Estimates from a network trained on simulations for known or invented materials

Calculations on bilayer V2PdS6 with ML-r2SCAN+rVV10 (remark: this method failed a lab check) yield a W_sep of 0.368 J m-2.
Calculations on LuHCl (2L) with ML-r2SCAN+rVV10 (remark: this method failed a lab check) yield a W_sep of 0.236 J m-2.
Calculations on InGeCl (2L) with ML-r2SCAN+rVV10 (remark: this method failed a lab check) yield a W_sep of 0.231 J m-2.
With ML-r2SCAN+rVV10, we obtain for Ga₂ITe (2L) (remark: this method failed a lab check) a W_sep of 0.218 J m-2.
Calculations on HfTeSe₄ (2L) with ML-r2SCAN+rVV10 (remark: this method failed a lab check) yield a W_sep of 0.276 J m-2.
With ML-r2SCAN+rVV10, we obtain for FeCl₃ (2L) (remark: this method failed a lab check) a W_sep of 0.192 J m-2.
With ML-r2SCAN+rVV10, we obtain for bilayer Nb3CrS8 (remark: this method failed a lab check) a W_sep of 0.358 J m-2.
With ML-r2SCAN+rVV10, we obtain for NbNiTe₅ (2L) (remark: this method failed a lab check) a W_sep of 0.351 J m-2.
With ML-r2SCAN+rVV10, we obtain for NaSnPO₃F(OH) (2L) (remark: this method failed a lab check) a W_sep of 0.565 J m-2.
Calculations on the ZnLu₂S₄ homobilayer (parent space group 186) with ML-r2SCAN+rVV10 (remark: this method failed a lab check) yield a W_sep of 0.361 J m-2.
With ML-r2SCAN+rVV10, we obtain for Mg₂Al₂Se₅ (2L) (remark: this method failed a lab check) a W_sep of 0.239 J m-2.
With ML-r2SCAN+rVV10, we obtain for HfNbS₄ (2L) (remark: this method failed a lab check) a W_sep of 0.325 J m-2.